Surrogate-model predictions

* MAX-phase Zr₂InN (0001)/cubic Ba₃SnO (100) junction: ML-estimated r2SCAN+rVV10 work of separation 1.7 J/m²
* cubic YSe (100)/α-Co₂Si (100) junction: ML-estimated r2SCAN+rVV10 work of separation 2.8 J/m²
* hexagonal Cd (0001)/orthorhombic SrSn (111) junction: ML-estimated r2SCAN+rVV10 work of separation 1 J/m²
* Pm-3m CoAl(110) on P63mc CdSe(10-10): ML-estimated r2SCAN+rVV10 (remark: this method failed a lab check: work of separation) work of separation 1.2 J/m²
* Cu (111) on Al₂O₃ (100) (β-gallia type): ML-estimated r2SCAN+rVV10 (remark: this method failed a lab check: a work of adhesion's change between two substrates) work of separation 0.5 J/m²
* tetragonal BaO₂ (001)/NaCl-type KI (100) junction: ML-estimated r2SCAN+rVV10 work of separation 0.3 J/m²
* C2/c ZnSiO3(100) on P63mc CdBr2(0001): ML-estimated r2SCAN+rVV10 work of separation 0.3 J/m²
* FeB-type ZrGe (010)/orthorhombic GeS (001) junction: ML-estimated r2SCAN+rVV10 (remark: this method failed a lab check: work of separation) work of separation 1.1 J/m²
* Pm-3m ZrIr3(100) on Pm-3m NbIr3(110): ML-estimated r2SCAN+rVV10 work of separation 6.1 J/m²
* cubic Sc₃InN (111)/Cu3Au-type VIr₃ (111) junction: ML-estimated r2SCAN+rVV10 work of separation 4.5 J/m²
* hexagonal Ti (101̄1)/tetragonal PbTiO₃ (100) junction: ML-estimated r2SCAN+rVV10 (remark: this method failed a lab check: work of separation) work of separation 3.5 J/m²
* skutterudite IrSb₃ (110)/cubic BAs (110) junction: ML-estimated r2SCAN+rVV10 work of separation 1.6 J/m²
* body-centered cubic V (100)/tetragonal V₃B₂ (100) junction: ML-estimated r2SCAN+rVV10 work of separation 5.7 J/m²
* cubic SrHg (100)/face-centered cubic Rh (111) junction: ML-estimated r2SCAN+rVV10 work of separation 2.8 J/m²
* hexagonal V₂AlC (0001)/rhombohedral YI₃ (0001) junction: ML-estimated r2SCAN+rVV10 (remark: this method failed a lab check: work of separation) work of separation 0.8 J/m²
* 4H SiC(10-10) on R-3m Ba3Nb2O8(0001): ML-estimated r2SCAN+rVV10 work of separation 1.1 J/m²
* hexagonal YSi₂ (112̄0)/hexagonal LaCu₂ (101̄1) junction: ML-estimated r2SCAN+rVV10 work of separation 2.1 J/m²
* Im-3m Cr(111) on Fd-3m LaMg2(111): ML-estimated r2SCAN+rVV10 work of separation 2.4 J/m²
* Pt₃Sn (111) on Al-ended 211 MAX-structured Ti₂AlC (0001): ML-estimated r2SCAN+rVV10 (remark: this method has passed no lab check, and failed one on pairs that react) work of separation 3.8 J/m²
* cubic SiC₂N₄ (110)/cubic TlBr (110) junction: ML-estimated r2SCAN+rVV10 work of separation 0.2 J/m²
* Pt(001) on TiC(110) (rock salt structure): ML-estimated r2SCAN+rVV10 (remark: this method has passed no lab check, and failed one on pairs that react) work of separation 4.9 J/m²
* tetragonal NbPd₃ (101)/trigonal SrGeTeO₆ (112̄2) junction: ML-estimated r2SCAN+rVV10 (remark: this method failed a lab check: work of separation) work of separation 4.2 J/m²
* hexagonal CuS (0001)/rhombohedral AlF₃ (101̄1) junction: ML-estimated r2SCAN+rVV10 (remark: this method failed a lab check: work of separation) work of separation 0.4 J/m²
* cubic TiIr₃ (110)/cubic LaRu₂ (111) junction: ML-estimated r2SCAN+rVV10 work of separation 3.8 J/m²